Properties predicted by machine learning for known or invented materials (not calculations)

ML-r2SCAN+U predicts that Cu$_2$SiO$_4$ (Pnma, No. 62) has a bulk over shear modulus of 2.06. ML-r2SCAN gives yttrium tungstate (C2/c, No. 15) a r2SCAN gap without the coupling of 4.27 eV. ML-r2SCAN gives Zr8Ta7NbAl4Sb4 (Pbcm) a longitudinal sound speed of 4.95 km/s. ML-HSE06+D3 gives Ca$_3$Cd$_7$(OH)$_{10}$Cl$_{10}$ (P3m1, No. 156) a net moment of 0.000 μB per atom.